Q: What does ML-r²SCAN give for Ca2Au3AlSn4 (space group Cmm2)?
A: The energy of formation is -0.5 eV per atom.

Task: estimate the ML-r²SCAN result for a dilute Ba dopant in Mo.
Answer: heat of solution from its element 6.2 eV

Q: What does ML-r²SCAN give for Cd4MgSe5 (space group I-4, no. 82)?
A: The electronic permittivity by r2SCAN is 5.9.

Q: What does ML-r2SCAN+rVV10 give for Pb33.3Te8Zr3.1O55.6 glass (remark: a learned potential made the glass)?
A: The Young's modulus is 31 GPa.

Task: estimate the ML-r2SCAN+rVV10 result for Ba5SnBi2 (space group Pnma, no. 62).
Answer: mean electron mass 0.7 electron masses

Task: estimate the ML-HSE result for the (120) surface of MgZnSe2 (space group Pmn21) (from the bulk band edges).
Answer: ionization potential 6.5 eV

Task: estimate the ML-r²SCAN result for a neutral Dy vacancy in DyRuSn (space group Pnma) (Dy-rich).
Answer: defect formation energy 3.5 eV

Task: estimate the ML-r²SCAN result for Ga3AsS2 (space group Immm, no. 71).
Answer: bulk modulus 80 GPa

Q: What does ML-r2SCAN+rVV10 give for bilayer Nb2CuS4 (remark: this method failed a lab check)?
A: The work of separation is 0.40 J/m².

Task: estimate the ML-r²SCAN result for Cu14AuZn (space group Amm2, no. 38).
Answer: energy of formation 0.0 eV per atom

Task: estimate the ML-r2SCAN with HSE06 band edges result for Mn on La's site in LaVO4 (space group I41/amd) (remark: further charges may be stable).
Answer: transition level above valence band (+1/0) 1.4 eV

Task: estimate the ML-r²SCAN result for amorphous Zr73N27 at 2.391 g/cm³ (remark: a learned potential made the glass).
Answer: static dielectric constant 18

Task: estimate the ML-r²SCAN result for YMg2Au2Ge2 (space group R-3m, no. 166).
Answer: plasma frequency 4.5 eV

Task: estimate the ML-r2SCAN+rVV10 with HSE06 band edges result for single-layer GaS supported on Pb(110) (remark: this method failed a lab check).
Answer: electron barrier 0.4 eV

Task: estimate the ML-r2SCAN+rVV10 result for Rh2RuO5 (space group P4mm, no. 99).
Answer: energy of formation -1.0 eV per atom

Q: What does ML-r2SCAN+rVV10 give for K4Rb2Mg3Zr6S18 (space group P1, no. 1)?
A: The estimated band gap is 1.8 eV.

Q: What does ML-r²SCAN give for ScCu4Ca3 (space group I4/mmm)?
A: The estimated band gap is 0.0 eV.

Task: estimate the ML-r²SCAN result for CaY3Ni8Ge4 (space group P21/m, no. 11).
Answer: resistivity at 300 K 51 μΩ cm

Task: estimate the ML-r²SCAN result for a (111) slab of P3S4 (space group Cmmm, no. 65).
Answer: work function 4.9 eV

Task: estimate the ML-r2SCAN+rVV10 result for Mn4SnBi3 (space group P63/mmc, no. 194).
Answer: estimated band gap 0.0 eV

Q: What does ML-r2SCAN with hybrid band edges give for single-layer WS2 covered by amorphous N2O3 (remark: a learned potential made the glass; this method failed a lab check)?
A: The electron barrier is 1.4 eV.

Task: estimate the ML-r²SCAN result for HfZnPd2Au2Ga2 (space group P-4m2, no. 115).
Answer: bulk modulus 148 GPa

Task: estimate the ML-r²SCAN result for YCo5 on ZnS(110).
Answer: interface energy 0.0 J/m²

Q: What does ML-r²SCAN give for a (100) slab of Ba4Ag3In (space group Pmm2, no. 25)?
A: The surface energy is 0.4 J/m².